Estimates for ideal, clean interfaces

Formula, Theory, Remark, Work of separation per unit area [J m⁻²]
BaPd(010) [Cmcm] grown on PrBr3(11-20) [P63/m], ML-estimated r2SCAN+rVV10, this method failed a lab check: work of separation, 0.48